Learned estimates of DFT results for materials that may not exist (not calculations)

Compound, Theory, Remark, Electron barrier [eV]
nickel disilicide contact to gallium nitride (0001), ML-r²SCAN with HSE06 band edges, this method failed a lab check, 0.53
Nb3Pb contact to H-terminated diamond(100), ML-r²SCAN with HSE06 band edges, this method failed a lab check, 4.91
lanthanum monoselenide contact to 4H-SiC(0001), ML-r²SCAN with HSE06 band edges, this method failed a lab check, 0.93
ZrNi contact to AlGaN2(0001), ML-r²SCAN with HSE06 band edges, this method failed a lab check, 1.09
NbAu2 contact to 4H-SiC(000-1), ML-r²SCAN with HSE06 band edges, this method failed a lab check, 1.54
Pd3P on GaSb(110), ML-r²SCAN with HSE06 band edges, this method failed a lab check, 0.40
"ScNiGa2 contact to silicon(100), with O segregation", ML-r²SCAN with HSE06 band edges, this method failed a lab check, 0.22
Sc5Si3 contact to AlGaSb2(001), ML-r²SCAN with HSE06 band edges, this method failed a lab check, 0.35